Predictions of a model fitted to DFT for materials that may not exist:

ML-r2SCAN with HSE06 band edges run on HoCuS₂ [Pnma, orthorhombic], vacancy on the S sublattice, under the most favorable growth conditions for the defect (remark: further charges may be stable) finished: defect formation energy E^f for a mid-gap Fermi level = 3.2 eV
ML-DFT-r2SCAN run on Be₈SiC₅ [R3c, rhombohedral] finished: static dielectric constant ε_0 = 18
ML-r2SCAN+rVV10 run on amorphous Ta₀.₆₃Zr₀.₃₇O₂.₃₁₅ (remark: a learned potential made the glass) finished: gravimetric density = 7.0 g/cm^3
ML-r2SCAN+U run on Sr₂Cr₅Bi₃O₁₂F₁₅ [R3m, rhombohedral] finished: conduction-band effective mass = 15 m0
ML-DFT-HSE06 run on Sr₃LiTbTa₂O₁₀ [P-1, triclinic] finished: electronic contribution to the dielectric constant = 3.8
ML-r2SCAN+rVV10 run on amorphous Nb42Ge29Se29 (remark: a learned potential made the glass) finished: gravimetric density = 6.5 g/cm^3
ML-r2SCAN+rVV10 with HSE06 band edges run on Pb(111) on Y2SiO5(−111) (X2 oxyorthosilicate structure) finished: E_c − E_F at the interface = 2.9 eV
ML-DFT-HSE06 run on ordered In₁.₅Ga₀.₅O₃ [Ia-3, cubic], Fe substituting for Ga (remark: further charges may be stable) finished: E(+1/0) - E_VBM = 0.6 eV
ML-DFT-r2SCAN run on a-SiO₂/a-HfO₂ heterostructure with a ternary oxide interlayer of 50 cation% Sc and 50 cation% Sn (remark: a learned potential made the glass; this method failed a lab check; the HfO2 is largely crystalline) finished: change in threshold voltage = -0.10 V
ML-DFT-r2SCAN run on ZnHfN₂ [I-42d, tetragonal], (110) face finished: ionization energy = 4.4 eV
ML-r2SCAN with HSE06 band edges run on boron arsenide [F-43m, cubic], C substituting for As, under the most favorable growth conditions for the defect (remark: further charges may be stable) finished: defect formation energy E^f for a mid-gap Fermi level = 1.6 eV
ML-HSE06 + SOC run on AlP/Hg0.5Zn0.375Mg0.125S on GaAs(001) (remark: this method failed a lab check) finished: valence band discontinuity ΔE_v (positive if higher in the first layer) = 0.3 eV
ML-r2SCAN+rVV10 run on amorphous C₀.₉₅H₀.₀₅ (ρ = 2.724 g/cm³) (remark: a learned potential made the glass) finished: formation energy = 0.6 eV atom⁻¹
ML-r2SCAN+rVV10 run on Ge₄PTeSe₂ [P2/m, monoclinic] finished: formation enthalpy = 0.0 eV atom⁻¹
ML-DFT-r2SCAN run on LaPd4In2 [I4/mmm] finished: incompressibility = 115 GPa
ML-DFT-HSE06 run on K₂Zn₃O₈ [P4bm, tetragonal], (100) face, from the bulk band edges finished: ionization energy = 5.4 eV
ML-r2SCAN+rVV10 run on Cu(001) on a Ti-terminated CaTiO₃(010) substrate (remark: this method failed a lab check) finished: ideal work of separation = 1.2 J m⁻²
ML-DFT-r2SCAN run on KLiTmF₅ [P2₁/c, monoclinic] finished: electronic contribution to the dielectric constant = 2.1
ML-r2SCAN+rVV10 run on Ca2MgBi2 [Cmc21], temperature: 300 finished: lattice contribution to the thermal conductivity at 300 K (directional average, single isotope per element, r2SCAN + BTE) = 1.3 W m-1 K-1
ML-DFT-r2SCAN run on Zn3SrNb2Te9 [P63/m], (11-20) surface, from the bulk band edges finished: ionization energy = 5.1 eV
ML-DFT-HSE06 run on Sc₃BC₃ [Cmcm, orthorhombic] finished: estimated band gap E_g = 0.0 eV
ML-r2SCAN+rVV10 run on BaAu2BiSb [P21/m] finished: Drude plasma energy ħΩ_p = 3.8 eV
ML-r2SCAN+rVV10 with HSE06 band edges run on ordered Bi₂Se₁.₅S₁.₅ [P2₁/m, monoclinic], S on the Bi site, under the most favorable growth conditions for the defect (remark: further charges may be stable) finished: defect formation energy E^f for a mid-gap Fermi level = 1.2 eV
ML-r2SCAN+rVV10 run on TbScBr₃ [Pbam, orthorhombic] finished: elastic shear modulus = 13 GPa
ML-r2SCAN+rVV10 run on H11C10SeS2N7O2 [P-1] finished: conduction-band effective mass = 6 m0
ML-r2SCAN+U+rVV10 run on Ca₂CuF₆ [Cmce, orthorhombic], (100) face finished: ionization energy = 8.5 eV
ML-r2SCAN, quasi-harmonic to first order run on C₆H₅O₂N [P-1, triclinic] finished: mean linear thermal expansion coefficient at 300 K from r2SCAN = 21 10⁻⁶/K
ML-DFT-r2SCAN run on Sr₄Mg₂ZnSi₆Pd₉ [R3m, rhombohedral] finished: formation enthalpy = -0.7 eV atom⁻¹
ML-r2SCAN with HSE06's shift run on amorphous Se65La20Nb15 oxide (remark: a learned potential made the glass; this method failed a lab check) finished: estimated optical band gap (Tauc) = 4.3 eV
ML-r2SCAN with HSE06 band edges run on ZrMo₂/SiGe(110) stack (remark: this method failed a lab check) finished: E_c − E_F at the interface = 0.5 eV
ML-DFT-r2SCAN run on Y₃PdZn₃ [Imm2, orthorhombic] finished: formation enthalpy = -0.5 eV atom⁻¹
ML-r2SCAN+rVV10 run on Tl₂BeF₄(001)/TlInS₂(0001) (remark: this method failed a lab check) finished: ideal work of separation = 0.3 J m⁻²